Within ML-r2SCAN+rVV10, Zr2CoAs2 (P63/mmc) is found to have a phonon free energy F<sub>ph</sub>(1000 K) of -365 meV per atom. In2SiS (I-42d) was studied in ML-r2SCAN, where its phonon free energy F<sub>ph</sub>(1000 K) equals -401 meV per atom. BaGd<sub>6</sub>O<sub>12</sub>Sr<sub>2</sub> (P-6) was studied in ML-r2SCAN, where its phonon free energy F<sub>ph</sub>(1000 K) equals -305 meV per atom. Within ML-r2SCAN, GeSn<sub>2</sub> (Pmmn) is found to have a phonon free energy F<sub>ph</sub>(1000 K) of -468 meV per atom. GeSiTb<sub>2</sub> (Amm2) was studied in ML-r2SCAN, where its phonon free energy F<sub>ph</sub>(1000 K) equals -406 meV per atom. Within ML-r2SCAN, F<sub>2</sub>LiNbO<sub>2</sub> (P2<sub>1</sub>/c) is found to have a phonon free energy F<sub>ph</sub>(1000 K) of -221 meV per atom. Within ML-r2SCAN, Ba<sub>3</sub>O<sub>7</sub>Ti<sub>2</sub> (P-1) is found to have a phonon free energy F<sub>ph</sub>(1000 K) of -282 meV per atom. BaTm2S4 (Pnma) was studied in ML-r2SCAN+rVV10, where its phonon free energy F<sub>ph</sub>(1000 K) equals -388 meV per atom. TiTcO4 (Cmmm) was studied in ML-r2SCAN, where its phonon free energy F<sub>ph</sub>(1000 K) equals -181 meV per atom. K<sub>2</sub>Se<sub>4</sub>SiSr (I-42m) was studied in ML-r2SCAN+rVV10, where its phonon free energy F<sub>ph</sub>(1000 K) equals -449 meV per atom. chalcopyrite GaLiSe<sub>2</sub> was studied in ML-r2SCAN+rVV10, where its phonon free energy F<sub>ph</sub>(1000 K) equals -372 meV per atom. Within ML-r2SCAN+rVV10, GaAl4As5 (R3m) is found to have a phonon free energy F<sub>ph</sub>(1000 K) of -324 meV per atom. ZnP2 (P41212) was studied in ML-r2SCAN, where its phonon free energy F<sub>ph</sub>(1000 K) equals -287 meV per atom. Within ML-r2SCAN, AlBa<sub>2</sub>Cl<sub>2</sub>F (P-1) is found to have a phonon free energy F<sub>ph</sub>(1000 K) of -442 meV per atom. Within ML-r2SCAN+rVV10, Br<sub>12</sub>OsSn<sub>2</sub>Zr (C2/m) is found to have a phonon free energy F<sub>ph</sub>(1000 K) of -521 meV per atom. Within ML-r2SCAN+rVV10, BaB2Se4 (R-3c) is found to have a phonon free energy F<sub>ph</sub>(1000 K) of -385 meV per atom.